Within ML-DFT (r2SCAN), COTe$_{4}$ (P6$_{3}$/mmc, hexagonal) is found to have an electron-phonon resistivity at 300 K of 60 micro-ohm cm.
Within ML-DD-RSH-CAM, an In-on-Sn substitution in tin selenide (Pnma, orthorhombic) (remark: further charges may be stable) is found to have a donor level (+/0) above E$_{v}$ of 0.23 eV.
C5H6N2 (P212121) was studied in ML-hybrid DFT (HSE06), where its predicted bandgap energy equals 4.59 eV.
A Ga-on-S antisite in Pb$_{2}$Ga$_{2}$S$_{5}$ (Pbca, orthorhombic) was studied in ML-DD-RSH-CAM (remark: further charges may be stable), where its acceptor level (0/-) above E$_{v}$ equals 1.89 eV.